A fitted model's guesses for known or invented materials (not simulated directly)

With ML-HSE, we obtain for Ag1 Co1 Sb1 Te3 (Pnma, orthorhombic) a predicted band-gap energy of 0.2 eV.
Calculations on Ca1 Cu1 I2 O2 Sr1 (Cm, monoclinic) with ML-HSE yield a predicted band-gap energy of 2.5 eV.
With ML-HSE, we obtain for NiNb2N4 (Pbam) a predicted band-gap energy of 0.5 eV.
Calculations on Na1 Sc3 Se4 (R3̄m, rhombohedral) with ML-HSE yield a predicted band-gap energy of 0.0 eV.
With ML-HSE, we obtain for Cd32 O72 Sb1 Ta15 (P3, trigonal) a predicted band-gap energy of 3.7 eV.
With ML-HSE06+D3, we obtain for CHKN₂ (P2₁2₁2₁, orthorhombic) a predicted band-gap energy of 5.5 eV.
Calculations on Ni1 Pt2 Se3 (P4₂/mbc, tetragonal) with ML-HSE yield a predicted band-gap energy of 0.9 eV.
Calculations on C2 O11 Sn1 Ti3 (I4̄2m, tetragonal) with ML-HSE yield a predicted band-gap energy of 3.1 eV.